Machine-learning estimates, not calculations

## α-quartz germanium dioxide [#152], migration of the molybdenum interstitial, charge state +2
ML-estimated DFT-r2SCAN results
migration barrier: 1.3 eV

## 4H-silicon carbide [#186], vacancy-mediated molybdenum diffusion on the silicon sublattice, charge state 0
surrogate DFT-HSE06 results
migration barrier: 5.64 eV

## CdTe (cadmium telluride), vacancy-mediated copper diffusion on the cadmium sublattice, charge state -2
ML-estimated DFT-r2SCAN results
migration barrier: 1.21 eV

## BN [P63/mmc], Be migration by the interstitial mechanism, hexagonal, charge 0
estimated DFT-r2SCAN results
migration barrier: 0.33 eV

## ZnSe (zinc selenide), migration of the cobalt interstitial, charge state 0
ML-DFT-r2SCAN results
migration barrier: 0.26 eV

## hexagonal lanthanum oxide [#164], migration of the sulfur interstitial, charge state 0
ML-predicted DFT-HSE06 results
migration barrier: 0.96 eV

## Ga2O3 [C2/m], Cr migration by the interstitial mechanism, β-phase, charge +2
estimated DFT-r2SCAN results
migration barrier: 0.66 eV

## θ-alumina [#12], migration of the tungsten interstitial, charge state +6
ML-predicted DFT-r2SCAN results
migration barrier: 2.7 eV